Machine-learning estimates, not calculations

At the ML-r²SCAN+rVV10 level, hexagonal Ti(0001) on FeB-type ZrGe(110) shows a work of separation of 3.3 J/m^2.
According to ML-r²SCAN+rVV10, Fm-3m ErAs(100) on Pbca PdSe2(001) (remark: this method failed a lab check: work of separation) has a work of separation of 0.9 J/m^2.
At the ML-r²SCAN+rVV10 level, orthorhombic IrGe(011) on orthorhombic Cs₂P₃(111) (remark: this method failed a lab check: work of separation) shows a work of separation of 0.7 J/m^2.
At the ML-r²SCAN+rVV10 level, face-centered cubic Pd(110) on hexagonal NbN(10-12) shows a work of separation of 4.9 J/m^2.